# Output of a DFT surrogate for known or invented materials (not simulated directly)

ScNi₂Ga/beryllium telluride (001) by ML-r²SCAN -> specific interfacial energy 0.0 J m-2
LaIr2 on β-Ga2O3(001) by ML-r²SCAN -> specific interfacial energy -0.9 J m-2
lanthanum/gallium phosphide (001) by ML-r²SCAN -> specific interfacial energy -3.4 J m-2
platinum dialuminide/c-BN (110) by ML-r²SCAN -> specific interfacial energy 3.5 J m-2
Au₂Pb/InAlP₂ (001) by ML-r²SCAN -> specific interfacial energy 0.4 J m-2
palladium silicide/InGaP₂ (001) by ML-r²SCAN -> specific interfacial energy 0.9 J m-2
Zr3Si2 on Cd2SeTe(001) by ML-r²SCAN -> specific interfacial energy -0.1 J m-2
Nb₆C₅/zinc sulfide (001) by ML-r²SCAN -> specific interfacial energy 0.7 J m-2
PdSn/CdZnTe₂ (001) by ML-r²SCAN -> specific interfacial energy 0.8 J m-2
NbH2 on SiGe(001) by ML-r²SCAN -> specific interfacial energy 1.1 J m-2
NbSn2 on GaAs(001) by ML-r²SCAN -> specific interfacial energy 0.9 J m-2
Fe₅Si₃/SiGe (110) by ML-r²SCAN -> specific interfacial energy 1.8 J m-2
barium monosilicide/InGaAs₂ (110) by ML-r²SCAN -> specific interfacial energy -0.7 J m-2
LaPt₂/CdZnTe₂ (001) by ML-r²SCAN -> specific interfacial energy 0.0 J m-2
pentatitanium trisilicide/O-terminated diamond (110) by ML-r²SCAN -> specific interfacial energy -3.7 J m-2
IrSi on GaSb(110) by ML-r²SCAN -> specific interfacial energy 1.0 J m-2